{"compound": "SnC", "space_group": "P4/mmm", "system": "(201) surface", "method": "ML-DFT (r2SCAN)", "r²SCAN adsorption energy of CH3 [eV]": 0.24}
{"compound": "NiTe(0001) surface", "space_group": "R-3m", "method": "ML-RPBE", "RPBE adsorption energy of OH [eV]": 1.31}
{"compound": "Hf4ZnN2", "space_group": "Cmcm", "system": "(130) surface", "method": "an ML model of the study of adsorption in HSE06+D4 (starting from r²SCAN's structures)", "E_ads of OH (HSE06+D4) [eV]": -2.57}
{"compound": "Hf3GaTb2(105) surface", "space_group": "Immm", "method": "ML-RPBE", "RPBE adsorption energy of O [eV]": -3.26}